Machine-learning estimates, not calculations

The As_O-N_O complex in B1 MgO was studied in ML-predicted HSE06, where its binding energy for As_O(0) + N_O(0) → As_O–N_O(0) equals 1.29 eV. Within ML-HSE06, the Na_Sn-Li_i complex in rutile SnO2 [P42/mnm] is found to have a reaction energy gain for Na_Sn(+1) + Li_i(+1) → Na_Sn–Li_i(+2) of 0.25 eV. Within ML-estimated HSE06, the B_Si-Na_Si complex in β-Si3N4 [P63/m] is found to have a neutral complex dissociation energy of 1.48 eV. A nearest-neighbor pair of a H atom at an interstitial site and a Li atom occupying an Al site in rhombohedral LaAlO3 was studied in ML-estimated HSE06 (remark: shallow levels aren't counted), where its +2/+1 level relative to the VBM equals 0.27 eV.